Surrogate-model predictions.

We ran ML-r2SCAN+rVV10 on amorphous Ge23Sb25Se44S8 (remark: a learned potential made the glass) and found that its mass density (ρ) is 4.85 g/cm3.
We ran ML-r2SCAN on the garnet-type Ge3O12Sc2Sr3 (110) surface and found that its VBM depth below vacuum is 5.30 eV.
When the (11-22) surface of Nb3Zr2Ge3 (P63/mcm) is calculated with ML-PBEsol, the WF is 3.97 eV.
We ran ML-r2SCAN on Nb and Sr on each other's sites in Nb2O4Sr (#57) (charge: 0) and found that its formation energy of a close antisite pair is 7.95 eV.
We ran ML-HSE06 with spin–orbit coupling on the gallium antimonide/InAlAs (50% In) interface on GaAs(001) (remark: this method failed a lab check) and found that its valence band step from In0.5Al0.5As to GaSb is 1.28 eV.
We ran ML-r2SCAN on CuMgO3 (#146) and found that its r2SCAN-calculated ε_inf is 11.5.
We ran ML-r2SCAN on an yttrium monosilicide/AlGaN2 (000-1) stack and found that its interface energy E_int is 0.53 J/m².
We ran ML-r2SCAN on 1:2 ordered perovskite barium nickel niobate (remark: without LO-TO splitting) and found that its highest optical phonon frequency at Γ is 795 cm-1.
We ran ML-DD-r2SCANH with spin-orbit coupling on AgGaHg2S4 (#82) and found that its predicted bandgap energy is 1.19 eV.
When FeGa(BO3)2 (R-3) is calculated with ML-GW (G0W0 from r2SCAN), the predicted bandgap energy is 3.89 eV.
When the LaO3P (10-2) surface (#11) (from the bulk band edges) is calculated with ML-r2SCAN, the VBM depth below vacuum is 5.55 eV.
When BiRuSe (P21/c) (temperature: 300) is calculated with ML-r2SCAN, the isotopically pure average lattice thermal conductivity at room temperature (r2SCAN, BTE) is 12.7 W m⁻¹ K⁻¹.